Estimated by a model fitted to DFT

Task: estimate the ML-predicted r²SCAN+rVV10 result for the Sr-ended SrVO₃(001)–CuAu(101) interface (remark: this method has passed no lab check, and failed one on pairs that react).
Answer: W_sep 1.16 J m⁻²

Q: What does ML-predicted r²SCAN+rVV10 give for Rb₂Se(110)/AlInN₂(100) [wurtzite (11-20)]?
A: The W_sep is 0.74 J m⁻².

Q: What does ML-predicted r²SCAN+rVV10 give for Ca₄Sb₂O(001)/BaNiO₃(11-20)?
A: The W_sep is 1.27 J m⁻².

Task: estimate the ML-predicted r²SCAN+rVV10 result for SiO₂(001) (I-42d)/Na₂Se(110).
Answer: W_sep 1.35 J m⁻²

Q: What does ML-predicted r²SCAN+rVV10 give for YGe₃(010)/Cr₅B₃(001)?
A: The W_sep is 5.28 J m⁻².

Q: What does ML-predicted r²SCAN+rVV10 give for 4H SiC(10-10)/ThSiO₄(110)?
A: The W_sep is 1.65 J m⁻².

Task: estimate the ML-predicted r²SCAN+rVV10 result for the HfSi(210)–CuAu(101) interface (remark: this method has passed no lab check, and failed one on pairs that react).
Answer: W_sep 2.87 J m⁻²

Q: What does ML-predicted r²SCAN+rVV10 give for FeCo(110)/W₅Si₃(110)?
A: The W_sep is 4.51 J m⁻².

Q: What does ML-predicted r²SCAN+rVV10 give for TiB(101)/LaSe(100)?
A: The W_sep is 1.89 J m⁻².

Task: estimate the ML-predicted r²SCAN+rVV10 result for P-62m TaN(10-11) on I-4 Ti3Ge(110).
Answer: W_sep 3.64 J m⁻²

Q: What does ML-predicted r²SCAN+rVV10 give for RuO₂(100)/TaN(10-10) (P-6m2)?
A: The W_sep is 1.73 J m⁻².

Task: estimate the ML-predicted r²SCAN+rVV10 result for Ta₂Se(001)/Ta₂AlC(0001).
Answer: W_sep 1.85 J m⁻²

Q: What does ML-predicted r²SCAN+rVV10 give for Pb(001) on B-ended AlB2(0001) (aluminium diboride structure) (remark: this method has passed no lab check, and failed one on pairs that react)?
A: The W_sep is 1.25 J m⁻².

Task: estimate the ML-predicted r²SCAN+rVV10 result for Ga₂Te₅(121)/NaBr(100).
Answer: W_sep 0.22 J m⁻²

Task: estimate the ML-predicted r²SCAN+rVV10 result for TiSi(001)/CaWO₄(112) (remark: this method failed a lab check: work of separation).
Answer: W_sep 1.21 J m⁻²

Q: What does ML-predicted r²SCAN+rVV10 give for CrB₄(101)/ZrGe(110)?
A: The W_sep is 2.45 J m⁻².